ML estimates for known or invented materials:

According to ML-r2SCAN+rVV10, orthorhombic As1 Cs1 Nd2 Se4 (#63) has a hole effective mass of 0.92 mₑ.